Output of a DFT surrogate for possibly hypothetical materials:

Q: What does ML-DFT-r2SCAN give for Zn2Tl2K5O5 (P3m1)?
A: The formation energy is -1.3 eV atom⁻¹.

Task: estimate the ML-DFT-r2SCAN result for the Mn_Cu + Cu_Mn antisite pair in Cu4Mn4Y3 (Immm) (charge: 0).
Answer: energy required to interchange two atoms on nearby lattice sites 0.2 eV

Task: estimate the ML-DFT-r2SCAN result for the (110) surface of MgSnP2 (Pna21) (from the bulk band edges).
Answer: E_vac − E_VBM 5.5 eV

Q: What does ML-DFT-r2SCAN give for Ba2OI2(101) surface (Ibam)?
A: The surface formation energy is 0.2 J/m^2.

Q: What does ML-r2SCAN+U+rVV10 give for Cu2ZnVP4O16(101) surface (Pbcn)?
A: The E_vac − E_VBM is 7.9 eV.

Task: estimate the ML-DFT-HSE06 result for Na2TeBr6 (P-31m).
Answer: predicted E_gap 3.1 eV

Q: What does ML-r2SCAN+rVV10 give for AgPa2Cl2 (P-3m1)?
A: The shear modulus is 17 GPa.

Task: estimate the ML-r2SCAN with HSE06 band edges result for the Br_S defect in PdS (P42/m) (remark: further charges may be stable).
Answer: (1+/0) level relative to the valence band maximum 0.8 eV

Task: estimate the ML-DFT-r2SCAN result for Zr2C (Fd-3m).
Answer: plasma frequency 2.7 eV

Q: What does ML-DFT-r2SCAN give for Ir3NbZr2C12 (R-3m)?
A: The room-temperature resistivity is 52 uOhm cm.

Q: What does ML-DFT-r2SCAN give for the (121) surface of ScFeO3 (Pnma)?
A: The surface formation energy is 1.3 J/m^2.

Task: estimate the ML-r2SCAN+rVV10 result for a Sb(0001) coating on Y2SiO5(001) (X2 oxyorthosilicate type) (remark: this method failed a lab check).
Answer: work of separation 0.4 J/m^2

Q: What does ML-DFT-HSE06 give for CuAs2B3 (Cc)?
A: The formation energy is 0.1 eV atom⁻¹.

Task: estimate the ML-r2SCAN+rVV10 result for monolayer ZrS2 on ZrSiS.
Answer: ideal work of separation (unrelaxed) 0.3 J/m^2

Q: What does ML-DFT-r2SCAN give for I and Ag on each other's sites in Ag3IF2 (C2/m) (charge: 0)?
A: The energy required to interchange two atoms on nearby lattice sites is 2.6 eV.

Task: estimate the ML-r2SCAN, quasi-harmonic to first order result for Sr2Pt3CuGa4 (P-4m2).
Answer: average linear CTE at 300 K (r2SCAN) 14 ×10⁻⁶ K⁻¹

Q: What does ML-r2SCAN+rVV10 give for non-crystalline Sn17Te68Ge15 (remark: a learned potential made the glass)?
A: The mass density ρm is 5.8 g cm⁻³.

Task: estimate the ML-DFT-r2SCAN result for the (110) surface of Ca3Sc12O29(KO3) (P1).
Answer: surface formation energy 0.8 J/m^2

Task: estimate the ML-r2SCAN+rVV10 result for Cs8Zr2IO11 (Amm2).
Answer: formation energy -2.0 eV atom⁻¹

Task: estimate the ML-DFT-r2SCAN result for ZnMn2GeSeS3 (Cm).
Answer: direction-averaged phonon thermal conductivity of the isotopically pure crystal at 300 K from the Boltzmann transport equation with r2SCAN 5 W m-1 K-1

Task: estimate the ML-r2SCAN+rVV10 result for Y4Ni3Ge (Pmm2).
Answer: incompressibility 82 GPa

Task: estimate the ML-DFT-r2SCAN result for the TaPt2–Ge(001) interface.
Answer: interface energy per unit area 0.9 J/m^2

Q: What does ML-r2SCAN with HSE06 band edges give for TaB2 on AlN(000-1) (remark: this method failed a lab check)?
A: The electron injection barrier is 2.5 eV.

Task: estimate the ML-DFT-HSE06 result for LaZn2FeGe2F12 (P21).
Answer: predicted E_gap 4.0 eV

Q: What does ML-r2SCAN+rVV10 give for the (211) surface of La3Sn2 (P4/mbm)?
A: The work function Φ is 3.2 eV.

Task: estimate the ML-r2SCAN+rVV10 with HSE06 band edges result for Pnna GeAsSe(001) on P3121 BaZnO2(01-12).
Answer: band offset VBM(film) − VBM(substrate) 0.5 eV

Task: estimate the ML-DFT-r2SCAN result for Np4Li2Na6Si2S15(10-17) surface (R3m).
Answer: surface formation energy 0.5 J/m^2

Task: estimate the ML-DFT-HSE06 result for the Al_Mg defect in MgSiAsP (Cc) (remark: further charges may be stable).
Answer: (1+/0) level relative to the valence band maximum 1.8 eV

Task: estimate the ML-DFT-r2SCAN result for HfAg2Te3 (C2/m).
Answer: direction-averaged phonon thermal conductivity of the isotopically pure crystal at 300 K from the Boltzmann transport equation with r2SCAN 0.8 W m-1 K-1

Q: What does ML-DFT-r2SCAN give for the v_Mo[0] defect in Mo3Sb5Te2 (I4/mmm) (Mo-rich)?
A: The energy of formation is 1.7 eV.

Task: estimate the ML-DFT-r2SCAN result for the Mg–GaSb(110) interface.
Answer: interface energy per unit area 0.0 J/m^2

Task: estimate the ML-HSE06 + spin-orbit coupling result for In0.25Ga0.75P/In0.0625Ga0.9375P on In0.25Al0.75P(001) (remark: this method failed a lab check).
Answer: band offset VBM(first layer) − VBM(second layer) -0.1 eV